About these data: all values are estimated by a machine-learned model of the named method and are neither calculated nor measured. Some random noise has been added.

Density functional theory with surrogate HSE06 puts the binding energy Eb (positive if bound) for neutral defects for Sn on N's site next to Y on N's site in Si2N2O (Cmc21) at 1.6 eV.
Going by surrogate r2SCAN, the segregation energy (dopant energy at the best interface site minus that inside the semiconductor) for substitutional Sb placed at the Mn5Ge3-on-SiGe(110) interface (remark: an idealized interface) should be -1.1 eV.
When Sn on a host lattice site at the Si(001) face beneath a layer of LaZn4 (remark: an idealized interface) is treated with surrogate r2SCAN, the interface segregation energy (lowest-energy interface site minus semiconductor bulk site) is about -0.8 eV.
Based on surrogate HSE06, the binding energy E<sub>b</sub> (neutral defects, positive means attraction) for zirconium on a lattice site paired with silver at an interstitial site in diamond cubic elemental silicon (Fd-3m) is estimated at 2.3 eV.
In the case of a nearest-neighbor N(O)–Feᵢ pair in cassiterite (tin(IV) oxide), the E_bind (neutral pair from neutral constituents, positive means attraction) from surrogate HSE06 is 2.7 eV.
Note on Ge containing an interstitial Mo atom attached to a vacancy whose nearest neighbours include one Sn (remark: all defects neutral): interstitial trapping energy with surrogate HSE06 is 2.6 eV.
Surrogate r2SCAN+rVV10 puts the interfacial work of separation for Fe(110)/RuSi(110) with 2/3 ML of Cl between film and substrate (remark: this method has passed no lab check, and failed one on pairs that react) at about 0.6 J/m2.
Based on surrogate HSE06, the Eb (neutral pair from neutral constituents, > 0 is attractive) for the Cu-Y pair (Cu_{Sc}–Y_{Sc}) in cubic scandia (Ia3̄, #206) is estimated at about 0.7 eV.
For the Ag_{Si}-Ti_{i} associate in silicon (Si), the binding energy (neutral pair from neutral constituents, > 0 is attractive) expected from surrogate HSE06 is about 2.0 eV.
The surrogate r2SCAN work of separation (relaxed, with the impurity staying on whichever surface gives the lower energy) for an overlayer of Au(001) on NaF(001) with 6.7 B atoms per square nanometre at the buried interface (remark: not checked against measurements) is about 0.23 J/m2.
Surrogate HSE06 | an interstitial Mo atom bound to a vacancy with two N on neighbouring lattice sites in Ge (remark: all defects neutral) | stepwise interstitial binding energy | 3.9 eV
For a vacant O site adjacent to Ta on the Ti site in rutile titanium dioxide (P4_2/mnm), the binding energy Eb (neutral pair from neutral constituents, > 0 is attractive) at the surrogate HSE06 level of theory is about -0.5 eV.
With exchange and correlation described by surrogate r2SCAN+rVV10, the work of adhesion (energy per area to part the interface into relaxed surfaces, leaving the impurity where the energy is lower) for bixbyite-type In2O3(110) covered first with B at a dose of 8.3e14 cm^-2 and then with Au(001) (remark: this method failed a lab check: a work of adhesion's change between two substrates) is 1.4 J/m2.
